README: all listed values are machine-learned estimates of what the stated method would give and should not be cited as calculations or measurements. Some random noise has been added.

The binding energy (separated minus paired, all defects neutral) that surrogate HSE06 assigns to the nearest-neighbour pair of the Cl_S substitutional defect and substitutional Zr on the Mo site in single-layer MoS2 is 1.9 eV.
Density functional theory with surrogate HSE06 puts the pair binding energy (isolated defects minus complex) for neutral defects for Si on Sn's site next to interstitial Ni in rutile SnO2 (P42/mnm) at about 1.2 eV.
In surrogate HSE06, the binding energy (positive if they attract) (between neutral defects) associated with a defect pair of interstitial B and interstitial vanadium in C-type O$_3$Y$_2$ is about 2.0 eV.
At the surrogate HSE06 level, the pairing energy (neutral defects, energy cost of separating the pair) for the chlorine-cobalt pair (Cl(i)–Co(i)) in beta-Ga2O3 is 3.7 eV.
In the case of N_C–Zr_C in diamond (carbon), the complex binding energy for neutral pair from neutral constituents (positive = bound) from surrogate HSE06 is about 2.77 eV.
For interstitial Mo paired with Fe at the In position (Moᵢ–Fe_In) in ZB indium phosphide, surrogate HSE06 gives the binding energy (positive if they attract) (between neutral defects) as about 1.66 eV.
We report the surrogate HSE06 association energy (energy released on pairing, with all species neutral) for Fe occupying one W site directly beside Ca occupying one W site in single-layer WS2 as 1.1 eV.
Property: binding energy (positive if they attract) (between neutral defects); system: N on As's site next to Zr on In's site in CuAu-I ordered InGaAs2 (P-4m2, an ordered alloy); surrogate HSE06 value: 1.1 eV.
For reference, the surrogate HSE06 pairing energy (neutral defects, energy cost of separating the pair) for a defect pair of Sc in an interstitial position and Ge-site Sn in rutile germanium oxide (P42/mnm, #136) is 0.41 eV.
For a system consisting of the V_In–Ru_i center in zinc-blende InP, the surrogate HSE06 complex binding energy (positive if bound) for neutral pair from neutral constituents is about 4.1 eV.
Estimated association energy for neutral defects (positive if bound) for Niᵢ-Niᵢ in 4H-SiC (P6₃mc, #186) (surrogate HSE06): 1.2 eV.
Turning to an interstitial chromium atom adjacent to substitutional chromium on the gallium site (Cr_i–Cr_Ga) in CuAu-type InGaAs2 (long-range-ordered alloy), the surrogate HSE06 complex binding energy for neutral defects (> 0 is attractive) amounts to 1.7 eV.
The predicted binding energy of the complex (positive means attraction) for neutral defects for a bromine-for-oxygen substitution neighboring a fluorine interstitial defect (Br(O)–Fᵢ) in α-tin(II) oxide (P4/nmm), using surrogate HSE06, is 0.77 eV.
For a nearest-neighbor Zn_i–Sb_O pair in bixbyite indium oxide, the pair binding energy (neutral pair from neutral constituents, energy cost of separating the pair) expected from surrogate HSE06 is about 0.9 eV.
For the binding energy (positive if they attract) (between neutral defects) of the complex formed by the N interstitial and a substitutional Te impurity at the O site (N_i–Te_O) in wurtzite zinc(II) oxide, surrogate HSE06 yields -0.3 eV.
According to surrogate HSE06, the pair binding energy for single-layer MoTe2 containing the Te vacancy and the B_Te substitutional defect as nearest neighbours (remark: all defects neutral) equals 0.6 eV.
We consider As on N's site next to Te on O's site in Si2N2O (Cmc21), for which the surrogate HSE06 E_bind (positive means attraction) for neutral pair from neutral constituents is 0.6 eV.
The binding energy of the complex for neutral defects (positive = bound) obtained with surrogate HSE06 for interstitial Al next to interstitial Au in rutile GeO2 (P42/mnm) is 1.3 eV.
